Estimates, from a fitted model

For each compound: ML-estimated room-temperature thermal conductivity [W/(m K)]; ML-estimated average volume per atom [Å^3]
As$_3$BaCu$_5$, 11.6 17.7
AsCl$_3$O$_6$, 2.18 18.3
Ti$_3$SiO$_8$, 4.08 11.1
I3NaTl2, 0.283 38
Pr$_3$Tl$_6$As$_2$Rh$_2$, 9.6 24
ordered Ca$_3$Al$_{0.4}$In$_{0.6}$Sb$_3$, 1.14 30
BaBiTe$_2$, 0.73 38
Tm0.96Sb0.08Te0.92 (Fm-3m), 8.5 29
Si$_{0.04}$Te$_{0.06}$Pb$_{0.94}$Se$_{0.96}$, 1.11 29
HgTaSe$_3$, 0.76 24
NiAg$_2$PdS$_3$, 1.08 17.3
Li$_6$AsO$_5$Cl, 2.80 11.5
HoMg$_{12}$, 41.4 24
Zn$_{0.96}$Fe$_{0.04}$O, 17.7 12.0
RbTb(MoO4)2, 2.45 16.2
K$_2$Cu$_3$Se$_4$O$_{12}$, 2.01 15.0
Tl$_{0.506}$Cu$_{0.044}$Ag$_{0.4}$InTe$_2$, 0.459 32
GdMg$_{5.704}$Pt$_{0.496}$, 16.3 24
CaCo$_{1.8}$Fe$_{0.2}$As$_2$, 10.6 16.5
K2YLuF8, 2.74 15.1
N0.9Bi0.1, 1.91 14.9
Mg$_2$GeS$_2$Se$_2$, 1.59 22
O$_{0.9}$Tm$_{0.1}$, 1.47 14.8
Hf$_3$Pt$_2$F$_{20}$, 1.77 13.5